BaZr0.25Ti0.75O3/Ba0.5Ca0.5Hf0.25Sn0.75O3 interface grown on NaNbO3(001); an ML model of a dielectric-dependent hybrid+SOC (remark: this method failed a lab check); ΔE_c (second layer relative to the first layer) 1.38 eV
In3DyN4 (010) (Pmn21); ML-r2SCAN+rVV10; E_surf 1.56 J/m²
TiO2 (Pbcn), F on O's site, in the growth that favours it most; ML-r2SCAN with HSE06 band edges (remark: further charges may be stable); defect formation enthalpy with the Fermi energy at midgap -1.31 eV
Al0.25Ga0.75N/In0.125Al0.1875Ga0.6875N on GaN(0001); ML-HSE06+SOC (remark: this method failed a lab check); ΔE_c (second layer relative to the first layer) -0.44 eV
amorphous Al57Si28La15 oxide; ML-r2SCAN+rVV10 (remark: a learned potential made the glass); energy of formation from the elements -3.24 eV atom⁻¹
natrotantite (Na2Ta4O11), W(Ta) center; ML-r2SCAN with HSE06 band edges (remark: further charges may be stable); transition level ε(1+/0) measured from the VBM 3.95 eV
monolayer SnS2 on VTe2; ML-r2SCAN+rVV10 with HSE06 band edges (remark: this method failed a lab check); Schottky barrier Φ_n 0.26 eV
SiGe2O6 (Imm2), temperature: 300; ML-r²SCAN; mean κ_lat at 300 K with no phonon–isotope scattering (r2SCAN phonon BTE) 7.3 W/m-K
a-Al2O3 with a Fe3Ta metal gate; ML-r²SCAN (remark: a learned potential made the glass); rigid work of separation 2.49 J/m²
CaLa2WO7 (P21/c); ML-r²SCAN; static dielectric constant 26.9
amorphous Si73Ba17Sr10 oxynitride with 77% N; ML-r²SCAN (remark: a learned potential made the glass); dielectric constant κ (static) 10.6
MgOF (P21/c); ML-PBEsol; B_0 109 GPa